Rough figures, taken from calculations and perturbed at random

According to approximate HSE06, a single O atom replacing P in the first coordination shell of substitutional N on the P site in zinc-blende InP has a E_B (neutral) of -0.1 eV. According to approximate HSE06, the B_C-Ga_Si pair in 4H-SiC in P63mc has a pair binding energy at total charge -1 of 0.51 eV. At the approximate HSE06 level, substitutional silicon on the hafnium sublattice paired with silicon at a hafnium site in hafnon, HfSiO4 shows a binding energy in the neutral charge state of 0.68 eV. At the approximate HSE06 level, Cl on O's site next to interstitial H in baddeleyite (ZrO2) (remark: the host may rearrange around Cl_O(+3)) shows a binding energy (Fermi level at the host's own trapped hole's level) of -0.34 eV. According to approximate HSE06, C at a site normally held by N and As at a site normally held by N side by side in wurtzite GaN in P63mc has a binding energy (positive if they attract) (As_N(+1) + C_N(0) → As_N–C_N(+1)) of 1.01 eV. At the approximate HSE06 level, the Be_B-V_N complex in h-BN shows a pair binding energy (Be_B(-1) + v_N(+1) → Be_B–v_N(0)) of 2.78 eV. According to approximate HSE06, the F_O-Y_Zr pair in Hf0.5Zr0.5O2 in hafnia's polar orthorhombic form, with Hf and Zr in alternate (001) planes has a binding energy (positive if they attract) (F_O(-1) + Y_Zr(-1) → F_O–Y_Zr(-2)) of -0.4 eV. According to approximate HSE06, a nearest-neighbor pair of F on the O site and C replacing an O atom in monoclinic HfO2 (remark: C_O–F_O(+7) has rearranged away from the named sites; C_O–F_O(+7) may not be converged; the host may rearrange around C_O(+6); C_O(+6) may not be converged) has a binding energy for E_F pinned at the host's own trapped hole's level of -1.27 eV. According to approximate HSE06, substitutional N on the O site as a nearest neighbour of one N atom in place of a host O atom in α-Al2O3 (remark: N_O–N_O(+4) may not be converged; the host may rearrange around N_O–N_O(+4)) has a reaction energy gain for N_O(+2) + N_O(+2) → N_O–N_O(+4) of 2.12 eV. At the approximate HSE06 level, Ge on Si's site next to Ge on Si's site in diamond cubic Si shows a binding energy of the neutral pair of -0.09 eV. At the approximate HSE06 level, the Al_Ga-Li_Ga complex in beta-Ga2O3 in C2/m shows an equilibrium binding energy at the conduction band's bottom of -0.27 eV. According to approximate HSE06, one O atom in an interstitial position adjacent to a vacancy left by a missing Si atom in β-Si3N4 (remark: the host may rearrange around v_Si–O_i(-5); v_Si–O_i(-5) may not be converged; v_Si–O_i can rearrange into a lower defect; v_Si can rearrange into a lower defect; the host may rearrange around O_i(-2)) has an energy released by the reaction v_Si(-3) + O_i(-2) → v_Si–O_i(-5) of -1.14 eV. At the approximate HSE06 level, scandium at an aluminum site paired with substitutional titanium on the aluminum sublattice in 2H-AlN shows a binding energy of the +1 complex of -0.4 eV. At the approximate HSE06 level, In on Sn's site next to N on O's site in cassiterite (SnO2) (remark: In_Sn–N_O(+4) may not be converged; N_O(+4) may not be converged; the host may rearrange around N_O(+4)) shows a binding energy (positive if they attract) (In_Sn(0) + N_O(+4) → In_Sn–N_O(+4)) of 3.08 eV. At the approximate HSE06 level, a nearest-neighbor pair of a Sb atom occupying a Ge site and a S_Ge substitution in diamond-cubic Ge in Fd-3m shows a binding energy in the neutral charge state of 0.65 eV. According to approximate HSE06, the H interstitial in the first coordination shell of the Mg_Zn substitutional defect in wurtzite ZnO has a binding energy for all-neutral constituents of -0.25 eV. At the approximate HSE06 level, the first-neighbour pair formed by the As_Ga substitutional defect and the Zn-on-Ga substitution in zinc-blende GaAs in F-43m shows a binding energy (positive if they attract) (As_Ga(+1) + Zn_Ga(-1) → As_Ga–Zn_Ga(0)) of 0.32 eV. At the approximate HSE06 level, a vacancy left by a missing C atom with interstitial H as its nearest neighbour in cubic diamond (C) shows a fixed-charge binding energy for v_C(0) + H_i(+1) → v_C–H_i(+1) of 5.3 eV.